# Values estimated by a neural network for known or invented materials (not first-principles results)

ML-HSE06+SOC gives the junction between Mg0.5Cd0.5Te and Mg0.75Zn0.25Te grown on CdTe(001) (remark: this method failed a lab check) an electron barrier from the first layer into the second of 0.3 eV.

ML-r²SCAN and r²SCAN+rVV10 gives W5Mo2Te14 [P21/c] a static dielectric constant of 15.

ML-r²SCAN+U+rVV10 gives Cl10 Cr1 K1 Na1 V2 [#1] a hole mass of 14 m_e.

ML-r²SCAN+rVV10 with HSE06 band edges predicts that RuAl(110) on MgO(001) (rock salt structure) has an electron barrier of 3.5 eV.

ML-r²SCAN+rVV10 with HSE06 band edges predicts that the MoSi2N4 monolayer/IrO2 (110) interface (remark: this method failed a lab check) has an electron barrier of 1.6 eV.

ML-HSE06 gives the (001) surface of Ba2CaWN4 [Fddd] (from the bulk band edges) an ionization potential of 2.9 eV.

ML-HSE06+SOC predicts that the junction between In0.4375Ga0.5625As0.75P0.25 and Hg0.375Cd0.625S0.25Te0.75 grown on CdTe(110) (remark: this method failed a lab check) has a hole barrier from the first layer into the second of 0.3 eV.

ML-HSE06 gives the (001) surface of Cd1 Mg2 S3 [#12] (from the bulk band edges) an ionization potential of 6.2 eV.